Machine-learning estimates, not calculations

{"formula": "MoSe2(0001) on top of Bi2O2Te(101)", "xc": "surrogate r2SCAN+rVV10", "separation work [J m-2]": 0.3}
{"formula": "Ta(110)/Pb-terminated tetragonal perovskite-type PbTiO3(100)", "xc": "surrogate r2SCAN+rVV10", "remark": "this method failed a lab check: a work of adhesion's change between two substrates", "ideal work of separation (W_sep) [J m-2]": 1.6}
{"formula": "Al(100) on top of Ti3AlN(100)", "xc": "surrogate r2SCAN+rVV10", "separation work [J m-2]": 3.1}
{"formula": "I4/mmm Pt2Si(101) on Cmcm Zr3AlN(021)", "xc": "surrogate r2SCAN+rVV10", "separation work [J m-2]": 4}
{"formula": "La(111)/molybdenum disilicide-type MoSi2(110)", "xc": "surrogate r2SCAN+rVV10", "remark": "this method has passed no lab check, and failed one on pairs that react", "ideal work of separation (W_sep) [J m-2]": 2.7}
{"formula": "I41/amd Sn(100) on Immm Na2PtO2(001)", "xc": "surrogate r2SCAN+rVV10", "remark": "this method failed a lab check: work of separation", "separation work [J m-2]": 0.5}
{"formula": "PrAlO3(01-12) on top of BaI2(100)", "xc": "surrogate r2SCAN+rVV10", "separation work [J m-2]": 0.9}
{"formula": "KYS2(10-14) on top of BaSnO3(100)", "xc": "surrogate r2SCAN+rVV10", "separation work [J m-2]": 2.1}
{"formula": "ScPd3(111) on top of WS2(0001)", "xc": "surrogate r2SCAN+rVV10", "remark": "this method failed a lab check: work of separation", "separation work [J m-2]": 1.2}
{"formula": "Pm-3m HfRu(110) on P42/nmc ZrO2(100)", "xc": "surrogate r2SCAN+rVV10", "remark": "this method failed a lab check: work of separation", "separation work [J m-2]": 2.1}
{"formula": "P-62m TaN(10-10) on P-3m1 Sc2C(0001)", "xc": "surrogate r2SCAN+rVV10", "separation work [J m-2]": 4}
{"formula": "MoP(10-11) on top of K2UO4(001)", "xc": "surrogate r2SCAN+rVV10", "remark": "this method failed a lab check: work of separation", "separation work [J m-2]": 1}
{"formula": "Bi3Se4(0001) on top of TiSi2(010) (Fddd)", "xc": "surrogate r2SCAN+rVV10", "separation work [J m-2]": 1.4}
{"formula": "Cs2SnCl6(111) on top of Cu2CdSiS4(010)", "xc": "surrogate r2SCAN+rVV10", "separation work [J m-2]": 0.3}
{"formula": "Al(111) on CaCO3(10−14) (calcite structure)", "xc": "surrogate r2SCAN+rVV10", "remark": "this method failed a lab check: a work of adhesion's change between two substrates", "ideal work of separation (W_sep) [J m-2]": 0.6}
{"formula": "VNi3(101) on top of CuInSe2(101)", "xc": "surrogate r2SCAN+rVV10", "remark": "this method failed a lab check: work of separation", "separation work [J m-2]": 2.7}